Output of a DFT surrogate for possibly hypothetical materials.

a-Ta₃₁.₆Hf₂O₃₃.₂N₃₃.₂ by ML-r2SCAN (remark: a learned potential made the glass) => static dielectric constant 26
tetragonal PbTiO₃ (100)/hexagonal CrSi₂ (101̄0) heterojunction by ML-r²SCAN+rVV10 with HSE06 band edges => valence offset (film less substrate) -2.2 eV